TbSnO3F in C2/m
functional: ML-r2SCANh
static relative permittivity: 10.9